Calculated results with some random noise added

1. rock-salt MgO (Fm-3m, #225), bromine hopping between interstitial positions, singly positive: approximate DFT-HSE06 (remark: The lowest form's or the saddle's largest moves, in the smaller cell and then in HSE06, add up to over 0.8 Å, so HSE06's value is less sure) E_mig for 3D diffusion 1.97 eV
2. zinc-blende GaSb (F-43m, #216), oxygen hopping between interstitial positions, net charge 0: approximate DFT-HSE06 E_mig for 3D diffusion 1.13 eV
3. ZnTe (F-43m), Na migration by the vacancy mechanism, zinc-blende, on Zn's site, paired with a vacancy of Zn, charge -3: approximate DFT-r2SCAN (remark: The guest and the vacancy have formal charges of one sign, so they may repel, and be kept together only by the definition; In r2SCAN a form with the empty site further from the guest, or the host further rearranged, lies up to 0.2 eV below the lowest compact form) E_mig for 3D diffusion 1.28 eV
4. wurtzite ZnO (P63mc), Ga on Zn's site next to a vacancy of O: approximate DFT-HSE06 complex binding energy (> 0 is attractive) for (Ga_Zn–V_O)⁺³ from Ga_Zn⁺¹ + V_O⁺² -1.18 eV
5. monoclinic ZrO₂, Ti_Zr–Y_Zr pair: approximate DFT-HSE06 double acceptor level (-2/-1) above Ev 3.77 eV
6. c-Si, Ag_Si: approximate DFT-HSE06 donor level (0/+1) above Ev -0.06 eV
7. zinc-blende InP (F-43m, #216), Sn_In–V_In pair: approximate DFT-HSE06 (remark: Sn_In–v_In can rearrange into a lower defect; v_In can rearrange into a lower defect) complex binding energy (> 0 is attractive) for (Sn_In–V_In)⁻¹ from Sn_In⁺¹ + V_In⁻² 0.78 eV
8. InGaZnO₄ (indium gallium zinc oxide) (P2/m, #10), W_In, ordered mixed crystal: approximate DFT-HSE06 double donor level (+1/+2) above Ev 2.49 eV
9. anatase TiO₂ (I4₁/amd, #141), Mg_Ti–V_O pair: approximate DFT-HSE06 complex binding energy (> 0 is attractive) for Fermi level at the conduction band minimum 0.29 eV
10. baddeleyite-type HfO₂, Al_Hf–Y_Hf pair: approximate DFT-HSE06 complex binding energy (> 0 is attractive) for (Al_Hf–Y_Hf)⁻² from Al_Hf⁻¹ + Y_Hf⁻¹ 0.11 eV
11. zinc-blende GaAs (F-43m, #216), chromium hopping between interstitial positions, singly positive, unpaired electrons: 5: approximate DFT-HSE06 E_mig for 3D diffusion 0.75 eV
12. BN (F-43m), C on B's site next to a vacancy of N: approximate DFT-HSE06 (remark: C_B–v_N(-2) can rearrange into a lower defect; the host may rearrange around C_B–v_N(-2); C_B–v_N can rearrange into a lower defect; v_N can rearrange into a lower defect) complex binding energy (> 0 is attractive) for (C_B–V_N)⁻² from C_B⁻¹ + V_N⁻¹ 3.67 eV
13. β-SiC, B_Si–B_Si pair: approximate DFT-HSE06 complex binding energy (> 0 is attractive) for neutral defects 1.12 eV
14. sapphire (Al₂O₃), Ti_Al–Hᵢ pair: approximate DFT-HSE06 double donor level (+1/+2) above Ev 3.61 eV
15. alpha-GaN, C_Ga–S_N pair: approximate DFT-HSE06 (remark: the host may rearrange around C_Ga–S_N(0)) complex binding energy (> 0 is attractive) for (C_Ga–S_N)⁰ from C_Ga⁺¹ + S_N⁺¹ + 2 e⁻ 1.18 eV
16. diamond-cubic Ge (Fd-3m, #227), tin hopping between interstitial positions, net charge 0: approximate DFT-HSE06 (remark: The lowest form's or the saddle's largest moves, in the smaller cell and then in HSE06, add up to over 0.8 Å, so HSE06's value is less sure) E_mig for 3D diffusion 1 eV
17. wurtzite AlN (P6₃mc, #186), S_N–V_Al pair: approximate DFT-HSE06 (remark: S_N–v_Al can rearrange into a lower defect) donor level (0/+1) above Ev 1.62 eV
18. rhombohedral LaAlO₃, N_O–V_Al pair: approximate DFT-HSE06 double donor level (+1/+2) below Ec 3.69 eV
19. bixbyite Y₂O₃ (Ia-3, #206), cobalt hopping between interstitial positions, singly positive, unpaired electrons: 2: approximate DFT-r2SCAN E_mig for 3D diffusion 1.1 eV
20. fcc Cu (Fm-3m, #225), fluorine hopping between interstitial positions: approximate DFT-r2SCAN E_mig for 3D diffusion 0.33 eV
21. bixbyite In₂O₃ (Ia-3, #206), migration of the Sc_In–V_In pair, triply negative: approximate DFT-r2SCAN E_mig for 3D diffusion 1.88 eV
22. tetragonal SnO, Y_Sn–Hᵢ pair: approximate DFT-HSE06 (remark: at or just beyond a band edge in HSE06) transition level (0/+2) above Ev -0.45 eV
23. zinc-blende AlAs (F-43m, #216), migration of the Se_As–V_As pair, doubly positive: approximate DFT-r2SCAN (remark: The guest and the vacancy have formal charges of one sign, so they may repel, and be kept together only by the definition) E_mig for 3D diffusion 2.14 eV
24. rutile SnO₂ (P4₂/mnm, #136), F_O–V_O pair: approximate DFT-HSE06 complex binding energy (> 0 is attractive) for (F_O–V_O)⁺¹ from F_O⁺¹ + V_O⁰ 0 eV